Surrogate-model predictions

Crystal & Method & Remark & Separation work [J/m^2] \\
\hline
Ba2Nb5O9(001) [P4/mmm]/As2Se3(010) [P2_1/c] & ML-predicted r²SCAN+rVV10 & this method failed a lab check: work of separation & 0.9 \\